orthorhombic SnLaF<sub>5</sub> (space group Immm) / ML-r²SCAN / predicted least direct gap with spin-orbit coupling: 3.83 eV
triclinic ZrGaO<sub>4</sub> (space group P-1) / ML-r²SCAN / predicted least direct gap with spin-orbit coupling: 3.61 eV
Na2Tm2Te4S (space group R-3m) / ML-HSE06 (remark: 4f levels left out) / predicted least direct gap with spin-orbit coupling: 1.44 eV
orthorhombic YPSe (space group Pnma) / ML-HSE06 / predicted least direct gap with spin-orbit coupling: 0.71 eV